Formula	Symmetry	System	Functional	Remark	Transition level below conduction band (+1/0) [eV]
CdTe	P6_422, No. 181	In_Cd	ML-r2SCAN+rVV10 with HSE06 band edges	further charges may be stable	0.00
BaMgTe2O7	Ama2	F on O's site	ML-r2SCAN with HSE06 band edges	further charges may be stable	1.22